# Values estimated by a neural network

La4Fe3 (space group I-43m) by ML-DFT-r2SCAN -> sunlight absorbed by an opaque piece 36.8 %
BaIn3Pd2Pt (space group P63/mmc) by ML-r²SCAN+rVV10 -> interband ε2 (0.75 eV) 40.4
VOF3 (space group P21/c), O antisite on the F site (O_F) by ML-DFT-HSE06 (remark: further charges may be stable) -> transition level below conduction band (+1/0) 3.26 eV
Bi6MgSi2S14 (space group P3) by ML-DFT-r2SCAN -> electron density of states mass 1.08 m_e
NdPoCl (space group C2/m) by ML-r²SCAN+rVV10 shifted to the HSE06 gap -> refractive index at 589 nm 3.33
Nb4AsC3 (space group P63/mmc) by ML-DFT-r2SCAN -> interband ε2 (1 eV) 44.3
HfFeIrGa (space group F-43m), at 300 K by ML-DFT-r2SCAN -> frequency below which heat is carried (90%) 161 cm-1
Y4Bi2O9 (space group P21/m) by ML-DFT-r2SCAN -> distance to the next conduction band 0.25 eV
LaAu10Ga (space group Pmmm) by ML-DFT-r2SCAN -> permittivity at 633 nm (ε2) 13.5
ReRuPd2 (space group P-6m2) by ML-DFT-r2SCAN -> states at Fermi level 0.96 per eV per atom
LaTa3WN8 (space group P2) by ML-DFT-r2SCAN -> vibrational free energy (200 K) 59.3 meV/atom
BaCuScTe3 (space group P21/m) by ML-r²SCAN + SOC -> r2SCAN gap with the coupling 0.28 eV
Mg14NbIn (space group P-6m2) by ML-DFT-r2SCAN -> cohesive energy 1.99 eV/atom
TiZrMoO6 (space group P-31c) by ML-r²SCAN+U -> elastic constant (C11) 349 GPa
Fe2Re9Sb21Pd4Au3 (space group P-62m) by ML-DFT-r2SCAN -> cohesive energy 4.08 eV/atom
Cr4Zr11 (space group P-1) by ML-DFT-r2SCAN -> hydrostatic bulk modulus 88 GPa
Eu2Pu2HfTe4O18 (space group P-1) by ML-r²SCAN+rVV10 -> distance to the next valence band of its spin 0.018 eV
Rh2S3 (space group I41/amd), at a temperature of 300 K by ML-DFT-r2SCAN -> lattice thermal diffusivity 8.9 mm²/s
NaAg2NbSe4 (space group R3m) by ML-r²SCAN+rVV10 -> hole mass (in the ab plane) 0.76 m_e
CsSrVS4 (space group Pbcm) by ML-r²SCAN + SOC -> valence spin splitting coefficient α 0.0000 eV Å
Cs6KAg2SbCl12 (space group P-1) by ML-r²SCAN+rVV10 shifted to the HSE06 gap -> refractive index at long wavelengths 1.76
Zn4Ga (space group I4/m) by ML-DFT-r2SCAN -> transverse sound speed 1.44 km/s
Sr3NbP3O (space group Pnma) by ML-r²SCAN+rVV10 -> vibrational free energy (1000 K) -356 meV/atom
Ca2Co2Ga (space group C2/c) by ML-DFT-r2SCAN -> formation energy with spin-orbit coupling -0.11 eV/atom
BaTiSnO5 (space group C2/c) by ML-DFT-r2SCAN -> estimated least direct gap slope with log volume -5.61 eV
SrLu2O4 (space group Cmcm) by ML-r²SCAN shifted to the HSE06 gap -> birefringence at long wavelengths 0.043
MgNiRh4Ga2 (space group P4/mmm) by ML-DFT-r2SCAN -> mean interband ε2 from 800 to 2500 nm 31.6
RbCs3F6 (space group Fm-3m) by ML-r²SCAN + SOC -> valence spin splitting coefficient α 0.0000 eV Å
MoCl3 (space group P1) by ML-r²SCAN+U+rVV10 -> vibrational free energy (50 K) 36.4 meV/atom
Y3NiGa3Sn2 (space group P-62m) by ML-DFT-r2SCAN -> universal anisotropy index 1.54
Ni3Te4 (space group C2/m) by ML-DFT-r2SCAN -> interband ε2 (2 eV) 13.9
Rb2Cs2BeSb2 (space group P-1) by ML-r²SCAN + SOC -> conduction spin splitting 0.0 meV